Formula; Symmetry; Case; Method; Formation energy of a close antisite pair [eV]
Lu6TcO12; R-3; Lu and Tc on each other's sites, charge: 0; ML-r2SCAN; 1.70
FeTa3; No. 223; Fe–Ta exchange defect, charge: 0; ML-r2SCAN; 0.84
STe; No. 1; S–Te exchange defect, charge: 0; ML-r²SCAN+rVV10; 0.01
AlB4O6N; F-43m; N and B on each other's sites, charge: 0; ML-r2SCAN; 9.52
Ba3MgO9Ta2; No. 164; Ba–Ta exchange defect, charge: 0; ML-r2SCAN; 7.23
C15 Ir2Pu; -; Ir–Pu exchange defect, charge: 0; ML-r2SCAN; 3.53
MgNi4O8; No. 166; Mg–Ni exchange defect, charge: 0; ML-r²SCAN+U; 0.03
C2H6RaN8O4; No. 15; N–O exchange defect, charge: 0; ML-r²SCAN+rVV10; 2.62
skutterudite P3Rh; -; P–Rh exchange defect, charge: 0; ML-r2SCAN; 4.72
GeLaNi; No. 109; Ni–Ge exchange defect, charge: 0; ML-r2SCAN; 0.80
B7Bi8FeNi7Si; No. 12; B–Bi exchange defect, charge: 0; ML-r2SCAN; 3.61
K5CuAs2; P63/mmc; K and Cu on each other's sites, charge: 0; ML-r²SCAN+rVV10; 1.80
CuInOTe; No. 129; In–Cu exchange defect, charge: 0; ML-r2SCAN; 1.79
Ca2O6SnZr; No. 155; Sn–Zr exchange defect, charge: 0; ML-r2SCAN; -0.08
Au2Mg5; No. 72; Au–Mg exchange defect, charge: 0; ML-r2SCAN; 1.14
RuS4Sc; No. 140; Sc–S exchange defect, charge: 0; ML-r2SCAN; 3.40
CInZr3; No. 221; In–Zr exchange defect, charge: 0; ML-r2SCAN; 3.60
HfRhV6; No. 123; Rh–Hf exchange defect, charge: 0; ML-r2SCAN; 0.27
Zr3CN2; Immm; C and N on each other's sites, charge: 0; ML-r2SCAN; 0.07
Cu8LuMn4; No. 139; Cu–Mn exchange defect, charge: 0; ML-r2SCAN; -0.03
O7VY3; No. 20; V–Y exchange defect, charge: 0; ML-r2SCAN; 2.29
MgNb2O6; P42/mnm; Mg and Nb on each other's sites, charge: 0; ML-r2SCAN; 0.51
spinel Mn2O4Zn; -; Mn–Zn exchange defect, charge: 0; ML-r²SCAN+U; 0.96
GaMn2Pt5; No. 65; Mn–Pt exchange defect, charge: 0; ML-r2SCAN; 0.91
ordered In0.25Ga0.75As; No. 215; Ga–In exchange defect, charge: 0; ML-r2SCAN; -0.15
AlCuS2; No. 122; Cu–Al exchange defect, charge: 0; ML-r2SCAN; 1.40
CrMn2S6Sb; No. 15; Sb–Mn exchange defect, charge: 0; ML-r²SCAN+rVV10; 0.95
Hf3O8Se8Ti2Zr3; No. 160; Ti–Hf exchange defect, charge: 0; ML-r2SCAN; -0.11
AgPd11Sn2Te4; No. 99; Sn–Pd exchange defect, charge: 0; ML-r2SCAN; 1.39
CoMg6O8; No. 225; Co–Mg exchange defect, charge: 0; ML-r²SCAN+U; 1.26
As2CaIr4; No. 136; Ca–Ir exchange defect, charge: 0; ML-r2SCAN; 3.52
CSb7; No. 164; Sb–C exchange defect, charge: 0; ML-r2SCAN; 2.15